# Machine-learning estimates for materials that may not exist (not first-principles results)

a-Si0.8Y0.2O1.63N0.18/Si interface; ML-r2SCAN with hybrid band edges (remark: a learned potential made the glass; this method failed a lab check); conduction-edge offset (insulator minus the semiconductor): 2.4 eV
monolayer antimonene on Os(0001); ML-r2SCAN+rVV10 with HSE06 band edges (remark: this method failed a lab check); φ_Bn: 0.9 eV